Output of a DFT surrogate

ML-HSE06 gives MnTe2Zn (space group I41/amd) a formation energy of -0.46 eV per atom.
ML-r2SCAN+rVV10 predicts that Cl4K2Mg (space group Fd-3m) has a formation energy of -2.23 eV per atom.
ML-r²SCAN gives CuLaTeV (space group P21/c) a formation energy of -0.71 eV per atom.
ML-r2SCAN+rVV10 gives CsKPtS2 (space group C2/c) a formation energy of -1.09 eV per atom.
ML-r2SCAN+rVV10 predicts that Ca4YSe5 (space group I4/m) has a formation energy of -2.27 eV per atom.
ML-HSE06 predicts that FeIO24Pt3Se7 (space group P1) has a formation energy of -0.61 eV per atom.
ML-r²SCAN gives Co3MgCu8 (space group P63/m) a formation energy of 0.08 eV per atom.
ML-r²SCAN predicts that Sc6LaPd17 (space group P-1) has a formation energy of -0.86 eV per atom.
ML-r²SCAN gives B2CuMnRu (space group I-4m2) a formation energy of -0.20 eV per atom.
ML-r²SCAN gives Al2CrSc21 (space group P4/mmm) a formation energy of -0.02 eV per atom.
ML-r²SCAN gives Ag4InMg3Y2 (space group C2/m) a formation energy of -0.26 eV per atom.
ML-r²SCAN gives Cu2InS3 (space group P-3m1) a formation energy of -0.41 eV per atom.
ML-r²SCAN gives Au4FeInSr2 (space group P4/mmm) a formation energy of -0.43 eV per atom.
ML-optB86b-vdW predicts that AsCuLi2S4 (space group I-4) has a formation energy of -0.65 eV per atom.
ML-r²SCAN predicts that FeIrMoNi (space group Cmmm) has a formation energy of -0.11 eV per atom.
ML-PBEsol gives Ca2GaIr4Si3 (space group P-4m2) a formation energy of -0.87 eV per atom.